Formula  Space group  Method  Result
AgMgPO4  P2_1  ML-r2SCAN meta-GGA  distance to the next valence band 0.006 eV
Ce10CrIn2O21  P-3m1  ML-r2SCAN+U  elastic constant (C11) 239 GPa